Predictions of a model fitted to DFT for materials that may not exist (not simulated directly)

crystal	method	interface energy E_int [J m⁻²]
TiNi–AlGaN2(10-10) interface	ML-r2SCAN	-0.47